single-layer phosphorene in contact with NbS2 | ML-r2SCAN+rVV10 with HSE06 band edges (remark: this method failed a lab check) | Ec − EF at the interface: 1.3 eV
monolayer WSSe (Se side down) on Tl(10-10) | ML-r2SCAN+rVV10 with HSE06 band edges (remark: this method failed a lab check) | Ec − EF at the interface: 0.6 eV
monolayer MoSe2 on RuO2(110) | ML-r2SCAN+rVV10 with HSE06 band edges (remark: this method failed a lab check) | Ec − EF at the interface: 1.4 eV
single-layer WSe2 in contact with NiTe2 | ML-r2SCAN+rVV10 with HSE06 band edges (remark: this method failed a lab check) | Ec − EF at the interface: 1.1 eV
single-layer HfSe2 in contact with Tl(10-10) | ML-r2SCAN+rVV10 with HSE06 band edges (remark: this method failed a lab check) | Ec − EF at the interface: 0.2 eV
monolayer ZrS2 on Au(100) | ML-r2SCAN+rVV10 with HSE06 band edges (remark: this method failed a lab check) | Ec − EF at the interface: 0.4 eV
single-layer PdS2 in contact with PtTe2 | ML-r2SCAN+rVV10 with HSE06 band edges (remark: this method failed a lab check) | Ec − EF at the interface: 0.5 eV
single-layer Sb2Te3 in contact with 1T-TaSe2 | ML-r2SCAN+rVV10 with HSE06 band edges (remark: this method failed a lab check) | Ec − EF at the interface: 0.4 eV
monolayer GeS on MoSi2(110) | ML-r2SCAN+rVV10 with HSE06 band edges (remark: this method failed a lab check) | Ec − EF at the interface: 0.9 eV
single-layer WSSe (Se side down) in contact with Mg(10-10) | ML-r2SCAN+rVV10 with HSE06 band edges (remark: this method failed a lab check) | Ec − EF at the interface: 0.6 eV
single-layer GaTe in contact with VTe2 | ML-r2SCAN+rVV10 with HSE06 band edges (remark: this method failed a lab check) | Ec − EF at the interface: 1.2 eV
single-layer HfS2 in contact with Ag(111) | ML-r2SCAN+rVV10 with HSE06 band edges (remark: this method failed a lab check) | Ec − EF at the interface: 0.2 eV
single-layer PdSe2 in contact with Hf(10-10) | ML-r2SCAN+rVV10 with HSE06 band edges (remark: this method failed a lab check) | Ec − EF at the interface: 1.3 eV
single-layer SnO in contact with AuIn2(111) | ML-r2SCAN+rVV10 with HSE06 band edges (remark: this method failed a lab check) | Ec − EF at the interface: 1.7 eV
single-layer MoSSe (S side down) in contact with Pb(111) | ML-r2SCAN+rVV10 with HSE06 band edges (remark: this method failed a lab check) | Ec − EF at the interface: 0.2 eV
single-layer PdS2 in contact with graphite | ML-r2SCAN+rVV10 with HSE06 band edges (remark: this method failed a lab check) | Ec − EF at the interface: 0.7 eV
single-layer GaTe in contact with Sb(01-12) | ML-r2SCAN+rVV10 with HSE06 band edges (remark: this method failed a lab check) | Ec − EF at the interface: 0.6 eV
single-layer SnO in contact with Al(100) | ML-r2SCAN+rVV10 with HSE06 band edges (remark: this method failed a lab check) | Ec − EF at the interface: 1.7 eV
single-layer ZrSe2 in contact with PtTe | ML-r2SCAN+rVV10 with HSE06 band edges (remark: this method failed a lab check) | Ec − EF at the interface: 0.2 eV
single-layer ZrS2 in contact with As(0001) | ML-r2SCAN+rVV10 with HSE06 band edges (remark: this method failed a lab check) | Ec − EF at the interface: 0.3 eV
monolayer MoSSe (S side down) on HfSiS | ML-r2SCAN+rVV10 with HSE06 band edges (remark: this method failed a lab check) | Ec − EF at the interface: 0.5 eV
single-layer SnSe2 in contact with Ag(110) | ML-r2SCAN+rVV10 with HSE06 band edges (remark: this method failed a lab check) | Ec − EF at the interface: 0.0 eV
single-layer SnS in contact with Rh(111) | ML-r2SCAN+rVV10 with HSE06 band edges (remark: this method failed a lab check) | Ec − EF at the interface: 0.8 eV
single-layer PdS2 in contact with Y(10-10) | ML-r2SCAN+rVV10 with HSE06 band edges (remark: this method failed a lab check) | Ec − EF at the interface: 1.2 eV